Wherever a method is named below, the value is a machine-learned estimate of what it would give, not a calculation or measurement. Some random noise has been added.

Density functional theory with surrogate HSE06 puts the pair dissociation energy (energy needed to split the neutral pair into isolated neutral defects) for the nearest-neighbour configuration of one Bi atom in place of a host As atom and the B_i defect in zinc-blende BAs at -0.3 eV.
Modelling the Bi-on-Si substitution located at the Si(001)/TiAl boundary (remark: an idealized interface) with surrogate r2SCAN, one finds that the segregation energy per atom (most stable interface position minus a position inside the semiconductor) is about -1.19 eV.
Entry for Bi(0001) on TiSi(210) (FeB structure) with Mg at 0.88 monolayer coverage where the two meet (remark: not checked against measurements): surrogate r2SCAN relaxed film-substrate work of separation = 1.1 J/m².
Applied to an interstitial Zn atom paired with a single Br atom replacing S at nearest-neighbour distance in WS2 (P63/mmc) (remark: all defects neutral), surrogate HSE06 gives the defect-defect binding energy as 0.3 eV.
For the 1NN complex of Ru on a host lattice site with an extra Ti atom between lattice sites in silicon, we find the surrogate HSE06 neutral-pair binding energy to be about 1.7 eV.
The interface segregation energy obtained with surrogate r2SCAN for Mo at an interstitial site sitting between the TiSi2 (C54) film and the SiGe(110) surface (remark: an idealized interface) is -1.63 eV.
If you need the relaxed work of separation (impurity left on the energetically preferred surface) for Sn(100)/B-ended aluminium diboride-type HfB2(0001) with Mg at 1.20 monolayer coverage between film and substrate (remark: not checked against measurements), surrogate r2SCAN gives 1.5 J/m².
Evaluating the relaxed separation work for Ni(001) on lithium niobate-type LiTaO3(11-20) with O at a dose of 7.4e14 cm^-2 between them (remark: this method failed a lab check: a work of adhesion's change between two substrates) with surrogate r2SCAN+rVV10 gives 1.3 J/m².
